formula & symmetry & case & theory & unrelaxed formation energy [eV] \\
\hline
S$_{11}$Te$_{3}$V$_{2}$ & No. 14 & neutral vanadium vacancy defect, V-rich conditions & ML-r2SCAN meta-GGA & 6.6 \\
AsPd$_{8}$Sn$_{3}$Y$_{4}$ & No. 225 & neutral Y vacancy defect, Y-rich conditions & ML-r2SCAN meta-GGA & 3.59 \\
AsCoNi & No. 62 & neutral As vacancy defect, As-rich conditions & ML-r2SCAN meta-GGA & 2.88 \\
Ba$_{2}$CaO$_{6}$W & No. 14 & neutral Ba vacancy defect, Ba-rich conditions & ML-r2SCAN meta-GGA & 10.3 \\
Sc2(CN2)3 & C2/m & neutral Sc vacancy, Sc-rich & ML-r2SCAN meta-GGA & 12.5 \\
AgCuNb$_{2}$S$_{5}$Te$_{5}$ & No. 62 & neutral Te vacancy defect, Te-rich conditions & ML-r²SCAN+rVV10 & 1.50 \\
Ca3V2O8 & R-3m & neutral O vacancy, O-rich & ML-r2SCAN meta-GGA & 5.6 \\
CoMoSi & No. 62 & neutral Mo vacancy defect, Mo-rich conditions & ML-r2SCAN meta-GGA & 2.40 \\
CoGeV$_{6}$ & No. 200 & neutral Ge vacancy defect, Ge-rich conditions & ML-r2SCAN meta-GGA & 4.41 \\
CdF$_{4}$Hg$_{3}$ & No. 215 & neutral Cd vacancy defect, Cd-rich conditions & ML-r²SCAN+rVV10 & 4.70 \\
AlGa$_{7}$Sb$_{8}$ & No. 216 & neutral Ga vacancy defect, Ga-rich conditions & ML-r²SCAN+rVV10 & 2.78 \\
MgZnGa2Ir2O8 & P-42m & neutral O vacancy, O-rich & ML-r2SCAN meta-GGA & 4.42 \\
IrSi$_{2}$ & No. 64 & neutral Ir vacancy defect, Ir-rich conditions & ML-r2SCAN meta-GGA & 3.72 \\
InPd$_{2}$Y & No. 225 & neutral Y vacancy defect, Y-rich conditions & ML-r2SCAN meta-GGA & 3.48 \\
AlInLu$_{8}$O$_{16}$Sr$_{2}$ & No. 195 & neutral Al vacancy defect, Al-rich conditions & ML-r2SCAN meta-GGA & 11.2 \\
Bi2TeSe2 & Immm & neutral Te vacancy, Te-rich & ML-r²SCAN+rVV10 & 2.09 \\
O$_{2}$Ti & No. 29 & neutral O vacancy defect, O-rich conditions & ML-r2SCAN meta-GGA & 5.9 \\
Ca$_{3}$O$_{6}$Te & No. 148 & neutral O vacancy defect, O-rich conditions & ML-r2SCAN meta-GGA & 4.75 \\
Nb12MoO33 & C2 & neutral O vacancy, O-rich & ML-r2SCAN meta-GGA & 5.9 \\
GeNi$_{2}$Si & No. 31 & neutral Ge vacancy defect, Ge-rich conditions & ML-r2SCAN meta-GGA & 1.82 \\
LaPb$_{3}$ & No. 221 & neutral La vacancy defect, La-rich conditions & ML-r2SCAN meta-GGA & 2.74 \\
YPt2P & P6222 & neutral P vacancy, P-rich & ML-r2SCAN meta-GGA & 2.83 \\
CLiSc$_{3}$ & No. 221 & neutral Sc vacancy defect, Sc-rich conditions & ML-r2SCAN meta-GGA & 3.18 \\
Ir$_{4}$Ti$_{3}$W & No. 47 & neutral Ti vacancy defect, Ti-rich conditions & ML-r2SCAN meta-GGA & 3.65 \\